# Learned estimates of DFT results for possibly hypothetical materials (not simulated directly)

ML-DFT (r2SCAN) run on Sr₂TiZrO₆ [R3], V_O⁰, O-rich conditions finished: formation energy = 6.3 eV
ML-r2SCAN+rVV10 run on Ta₆SiAsSe₃₀ [P2₁], V_As⁰, As-rich conditions finished: formation energy = 1.2 eV
ML-DFT (r2SCAN) run on FeNb3Se8S2 [Pm], neutral S vacancy, S-rich finished: formation energy = 1.8 eV
ML-DFT (r2SCAN) run on SrAl₂C₂ [P3̄m1], V_C⁰, C-rich conditions finished: formation energy = 2.3 eV
ML-DFT (r2SCAN) run on Sr₈Pd₅ [Amm2], V_Sr⁰, Sr-rich conditions finished: formation energy = 1.3 eV
ML-r2SCAN+rVV10 run on CuSiO₃ [Pmma], V_Cu⁰, Cu-rich conditions finished: formation energy = 3.6 eV
ML-DFT (r2SCAN) run on Ag₉Li₃BiNb₃O₁₆ [P1̄], V_O⁰, O-rich conditions finished: formation energy = 1.6 eV
ML-DFT (r2SCAN) run on Mg₁₆Zn₂Cd₁₀Se₃S₂₅ [P1], V_S⁰, S-rich conditions finished: formation energy = 3.5 eV
ML-DFT (r2SCAN) run on Ag2ZnGeS4 [Pmn21], neutral Ag vacancy, Ag-rich finished: formation energy = 0.8 eV
ML-DFT (r2SCAN) run on Hf₆Zr₄TaNbN₁₂ [R3m], V_N⁰, N-rich conditions finished: formation energy = 1.2 eV
ML-DFT (r2SCAN) run on LiLa2AgO2Se2 [P-4m2], neutral O vacancy, O-rich finished: formation energy = 6.6 eV
ML-DFT (r2SCAN) run on K₁₅La₉Bi₄P₂O₃₂ [P6₃22], V_O⁰, O-rich conditions finished: formation energy = 3.1 eV